- Rh2MnAu (Fm-3m), neutral V(Mn), in the manganese-rich limit: ML-r2SCAN defect formation energy 2.57 eV
- Al7In4As2P9 (P-1), neutral V(In), in the indium-rich limit: ML-r2SCAN defect formation energy 4.28 eV
- MnFe5 (P312), neutral V(Fe), in the iron-rich limit: ML-r2SCAN defect formation energy 1.63 eV
- Ba3YSc8O16 (Pm), neutral V(O), in the oxygen-rich limit: ML-r2SCAN defect formation energy 6.85 eV
- KSc2F7 (Cmmm), neutral V(Sc), in the scandium-rich limit: ML-r2SCAN defect formation energy 16.49 eV
- LiVSeS (P6_3mc), neutral Va(V), in the vanadium-rich limit: ML-r²SCAN+rVV10 defect formation energy 3.69 eV
- K2Se2O7 (C2), neutral V(Se), in the selenium-rich limit: ML-r2SCAN defect formation energy 4.43 eV
- RbCaIrH6 (F-43m), neutral V(Rb), in the rubidium-rich limit: ML-r²SCAN+rVV10 defect formation energy 3.19 eV
- BaPtAu4 (P-6m2), neutral V(Pt), in the platinum-rich limit: ML-r2SCAN defect formation energy 0.79 eV
- NaGeSe2 (P-1), neutral V(Se), in the selenium-rich limit: ML-r²SCAN+rVV10 defect formation energy 1.23 eV
- Cs2C9 (P6/mmm), neutral V(C), in the carbon-rich limit: ML-r2SCAN defect formation energy 2.89 eV
- Ho5YN4 (P-3m1), neutral V(N), in the nitrogen-rich limit: ML-r2SCAN defect formation energy 4.60 eV
- LiAl2Cr6Pd3 (R-3m), neutral V(Al), in the aluminum-rich limit: ML-r2SCAN defect formation energy 2.79 eV
- Sr3Mg5InAgTe10 (P-1), neutral V(Te), in the tellurium-rich limit: ML-r²SCAN+rVV10 defect formation energy 1.92 eV
- Hf3Sn3N (Fd-3m), neutral V(N), in the nitrogen-rich limit: ML-r2SCAN defect formation energy 3.08 eV
- MgV2S4 (I4_122), neutral Va(Mg), in the magnesium-rich limit: ML-r2SCAN defect formation energy 3.78 eV
- FeGeO3 (I41/a), neutral O vacancy, O-rich: ML-r2SCAN defect formation energy 3.58 eV
- CuAu6Ga (I4/mmm), neutral V(Cu), in the copper-rich limit: ML-r2SCAN defect formation energy 0.23 eV
- HfZnS3 (R-3), neutral V(S), in the sulfur-rich limit: ML-HSE06+D3 defect formation energy 3.74 eV
- CrMoC2 (Pmmn), neutral C vacancy, C-rich: ML-r2SCAN defect formation energy 0.91 eV
- Hf2NbFe (Amm2), neutral Fe vacancy, Fe-rich: ML-r²SCAN+rVV10 defect formation energy 1.57 eV
- In3Sr (Pm-3n), neutral V(In), in the indium-rich limit: ML-r2SCAN defect formation energy 0.58 eV
- Sr5CaS6 (C2/m), neutral V(Sr), in the strontium-rich limit: ML-r2SCAN defect formation energy 7.82 eV
- InBiSe2 (R-3m), neutral V(Bi), in the bismuth-rich limit: ML-r²SCAN+rVV10 defect formation energy 0.62 eV
- Tl3ErTe3 (R-3), neutral V(Te), in the tellurium-rich limit: ML-r2SCAN defect formation energy 2.79 eV
- La6RuPt2 (P2_1/c), neutral V(Pt), in the platinum-rich limit: ML-r2SCAN defect formation energy 3.09 eV
- ordered NiAl0.75Ga0.25 (Im-3m), neutral V(Ni), in the nickel-rich limit: ML-r2SCAN defect formation energy 0.82 eV
- Ba4Zr3O10 (I4/mmm), neutral Zr vacancy, Zr-rich: ML-r2SCAN defect formation energy 15.80 eV
- FePO4·H2O (C2/c), neutral V(O), in the oxygen-rich limit: ML-r2SCAN defect formation energy 3.60 eV
- AmNCl (R-3m), neutral V(N), in the nitrogen-rich limit: ML-r2SCAN defect formation energy 1.39 eV
- Cu2Al3HfS8 (P63/mmc), neutral Al vacancy, Al-rich: ML-r2SCAN defect formation energy 4.80 eV
- Ba3Ge2S2 (P2/c), neutral V(S), in the sulfur-rich limit: ML-r²SCAN+D4 defect formation energy 4.76 eV